Surrogate-model predictions for known or invented materials (not simulated directly)

[ML-r²SCAN+rVV10 with HSE06 band edges] AlF₃ (011̄2) with a Sb (0001) overlayer: electron barrier height = 1.79 eV
[ML-r²SCAN+rVV10 with HSE06 band edges] Ru(0001) on SrF2(111) (fluorite structure): electron barrier height = 3.51 eV
[ML-r²SCAN+rVV10 with HSE06 band edges] YTaO₄ (1̄11) with a Rh (111) overlayer: electron barrier height = 2.27 eV
[ML-r²SCAN+rVV10 with HSE06 band edges] Ta₃N₅ (110) with an Y (0001) overlayer: electron barrier height = 0.23 eV
[ML-r²SCAN+rVV10 with HSE06 band edges] BaF₂ (110) with an Ir (001) overlayer: electron barrier height = 4.33 eV
[ML-r²SCAN+rVV10 with HSE06 band edges] anatase-structured TiO₂ (101) with a Be (0001) overlayer: electron barrier height = 0.22 eV
[ML-r²SCAN+rVV10 with HSE06 band edges] LaAlO₃ (101̄4) with an Os (0001) overlayer: electron barrier height = 1.89 eV
[ML-r²SCAN+rVV10 with HSE06 band edges] Sr-ended SrSnO₃ (010) with a Ca (111) overlayer: electron barrier height = -0.20 eV
[ML-r²SCAN+rVV10 with HSE06 band edges] La(111) on SrO(001) (rock salt structure): electron barrier height = 0.75 eV
[ML-r²SCAN+rVV10 with HSE06 band edges] Os(0001) on CaZrO3(001) (orthorhombic perovskite structure): electron barrier height = 2.06 eV
[ML-r²SCAN+rVV10 with HSE06 band edges] CeO₂ (111) with a Cr (110) overlayer: electron barrier height = 0.61 eV
[ML-r²SCAN+rVV10 with HSE06 band edges] rutile-structured SiO₂ (110) with a Ru (0001) overlayer: electron barrier height = 3.80 eV
[ML-r²SCAN+rVV10 with HSE06 band edges] V(110) on CdF2(111) (fluorite structure): electron barrier height = 0.17 eV
[ML-r²SCAN+rVV10 with HSE06 band edges] MgTiO₃ (101̄4) with a Mo (110) overlayer: electron barrier height = 0.91 eV
[ML-r²SCAN+rVV10 with HSE06 band edges] Sn(100) on Ga2O3(010) (β-gallia structure): electron barrier height = 0.98 eV
[ML-r²SCAN+rVV10 with HSE06 band edges] quartz-structured GeO₂ (0001) with a TiAl (101) overlayer: electron barrier height = 0.61 eV